Rough figures, taken from calculations and perturbed at random.

For amorphous hafnium silicate with a crystalline IrMo overlayer, with 7 O/nm² at the interface (remark: a learned potential made the glass), the approximate DFT (r2SCAN) unrelaxed work of adhesion is about 1.4 J/m^2.
Entry for Ca on Hf's site next to Si on Hf's site in monoclinic HfO2 (P21/c) (remark: the host may rearrange around Ca_Hf–Si_Hf(0)): approximate hybrid DFT (HSE06) ε(0/-2) − Ev = 1.5 eV.
In the case of Sn on Hf's site next to interstitial F in monoclinic HfO2 (P21/c) (remark: Sn_Hf–F_i(+1) can rearrange into a lower defect; Sn_Hf–F_i(+1) is lower with its parts further apart; Sn_Hf–F_i can rearrange into a lower defect), the ε(+1/0) − Ev from approximate DFT (r2SCAN) is about -0.3 eV.
Turning to the F interstitial at the interface between Si₀.₅Ge₀.₅ and the Si(110) substrate (incorporated dose: 0.6x10^14 at/cm2) (remark: the alloy is an ordered stand-in), the approximate DFT (r2SCAN) dopant energy at the interface relative to that in bulk Si₀.₅Ge₀.₅ amounts to 0.1 eV.
The grain boundary segregation energy for the lowest-energy site for the Ru host with Ga solute at T = 800 K, according to approximate DFT (r2SCAN), is about -0.6 eV.
With approximate dielectric-dependent hybrid + spin-orbit coupling, the VBO (first layer − the second layer) for the potassium niobate–lead hafnate heterointerface grown on PbHfO₃(001) is -0.4 eV.
Going by approximate r2SCAN+rVV10 with HSE06 band edges, the CBO (film − the substrate) for Pbca ZnSb(010) on P-43m Cu3TaTe4(110) should be about -0.57 eV.
